MoSr on amorphous HfO2 with 4.5 O/nm² between them
functional: ML-r²SCAN
remark: a learned potential made the glass
W_sep (unrelaxed): 2.75 J/m^2

film of NiTi on a-ZrO2, with 2 interfacial O atoms per nm²
functional: ML-r²SCAN
remark: a learned potential made the glass
W_sep (unrelaxed): 4.00 J/m^2

film of crystalline V3HfN4 on a-HfO2
functional: ML-r²SCAN
remark: a learned potential made the glass
W_sep (unrelaxed): 2.00 J/m^2

film of crystalline Pt3Au on a-HfO2
functional: ML-r²SCAN
remark: a learned potential made the glass
W_sep (unrelaxed): 1.14 J/m^2

film of BaTc on a-HfO2, with 7 interfacial O atoms per nm²
functional: ML-r²SCAN
remark: a learned potential made the glass
W_sep (unrelaxed): 2.61 J/m^2

Cd3Al on amorphous SiO2
functional: ML-r²SCAN
remark: a learned potential made the glass
W_sep (unrelaxed): 0.16 J/m^2

Re3Pt on amorphous ZrO2 with 2 O/nm² between them
functional: ML-r²SCAN
remark: a learned potential made the glass
W_sep (unrelaxed): 2.65 J/m^2

film of largely disordered PbV on a-Al2O3, with 2 interfacial O atoms per nm²
functional: ML-r²SCAN
remark: a learned potential made the glass
W_sep (unrelaxed): 1.18 J/m^2

film of RhSc on a-HfSiO4, with 2 interfacial O atoms per nm²
functional: ML-r²SCAN
remark: a learned potential made the glass
W_sep (unrelaxed): 2.71 J/m^2

film of CaSc on a-ZrO2
functional: ML-r²SCAN
remark: a learned potential made the glass
W_sep (unrelaxed): 4.05 J/m^2

film of largely disordered CaTi on a-Al2O3
functional: ML-r²SCAN
remark: a learned potential made the glass
W_sep (unrelaxed): 3.89 J/m^2

film of AgPt on a-HfO2
functional: ML-r²SCAN
remark: a learned potential made the glass
W_sep (unrelaxed): 0.93 J/m^2

AlCd on amorphous SiO2
functional: ML-r²SCAN
remark: a learned potential made the glass
W_sep (unrelaxed): 0.31 J/m^2

film of AuBa on a-Al2O3, with 7 interfacial O atoms per nm²
functional: ML-r²SCAN
remark: a learned potential made the glass
W_sep (unrelaxed): 2.36 J/m^2

film of AgPb on a-Al2O3, with 7 interfacial O atoms per nm²
functional: ML-r²SCAN
remark: a learned potential made the glass
W_sep (unrelaxed): 2.30 J/m^2

Nb3Y on amorphous ZrO2
functional: ML-r²SCAN
remark: a learned potential made the glass
W_sep (unrelaxed): 3.82 J/m^2

film of Nb3Cd on a-SiO2
functional: ML-r²SCAN
remark: a learned potential made the glass
W_sep (unrelaxed): 0.78 J/m^2

film of TlSi on a-SiO2
functional: ML-r²SCAN
remark: a learned potential made the glass
W_sep (unrelaxed): 0.22 J/m^2

Nb3Sr on amorphous SiO2
functional: ML-r²SCAN
remark: a learned potential made the glass
W_sep (unrelaxed): 2.32 J/m^2

film of crystalline TaWN2 on a-HfO2, with 7 interfacial O atoms per nm²
functional: ML-r²SCAN
remark: a learned potential made the glass
W_sep (unrelaxed): 4.32 J/m^2

film of Ti3In on a-ZrO2
functional: ML-r²SCAN
remark: a learned potential made the glass
W_sep (unrelaxed): 3.35 J/m^2

film of crystalline ZrFeN2 on a-Al2O3, with 2 interfacial O atoms per nm²
functional: ML-r²SCAN
remark: a learned potential made the glass
W_sep (unrelaxed): 2.94 J/m^2

film of Ta3Re on a-ZrO2, with 7 interfacial O atoms per nm²
functional: ML-r²SCAN
remark: a learned potential made the glass
W_sep (unrelaxed): 3.28 J/m^2

largely disordered PtTl on amorphous ZrO2
functional: ML-r²SCAN
remark: a learned potential made the glass
W_sep (unrelaxed): 0.54 J/m^2

largely disordered IrTi on amorphous Al2O3
functional: ML-r²SCAN
remark: a learned potential made the glass
W_sep (unrelaxed): 3.75 J/m^2

film of crystalline W3ZrN4 on a-HfO2
functional: ML-r²SCAN
remark: a learned potential made the glass
W_sep (unrelaxed): 1.50 J/m^2

film of Nb3Lu on a-HfO2
functional: ML-r²SCAN
remark: a learned potential made the glass
W_sep (unrelaxed): 3.52 J/m^2

Be3Ir on amorphous SiO2
functional: ML-r²SCAN
remark: a learned potential made the glass
W_sep (unrelaxed): 2.39 J/m^2

film of crystalline TiAlN2 on a-ZrO2, with 4.5 interfacial O atoms per nm²
functional: ML-r²SCAN
remark: a learned potential made the glass
W_sep (unrelaxed): 5.52 J/m^2

film of Mg3Hf on a-ZrO2, with 2 interfacial O atoms per nm²
functional: ML-r²SCAN
remark: a learned potential made the glass
W_sep (unrelaxed): 3.00 J/m^2

largely disordered BaZr on amorphous SiO2
functional: ML-r²SCAN
remark: a learned potential made the glass
W_sep (unrelaxed): 3.04 J/m^2

film of crystalline ZrC on a-ZrO2
functional: ML-r²SCAN
remark: a learned potential made the glass
W_sep (unrelaxed): 2.08 J/m^2